Estimated by a model fitted to DFT

Task: estimate the surrogate r2SCAN+rVV10 result for P-6m2 WC(11-20) on Pm-3n Nb3Au(110).
Answer: W_sep 5 J m-2

Q: What does surrogate r2SCAN+rVV10 give for Fd-3m ScNi2(100) on Pm-3m SrTl(111)?
A: The W_sep is 2.04 J m-2.

Task: estimate the surrogate r2SCAN+rVV10 result for I41/amd Sn(100) on P42/mnm MnO2(110) (remark: this method failed a lab check: work of separation).
Answer: W_sep 1.49 J m-2

Q: What does surrogate r2SCAN+rVV10 give for tetragonal VNi₃(112)/rutile IrO₂(100)?
A: The W_sep is 4.05 J m-2.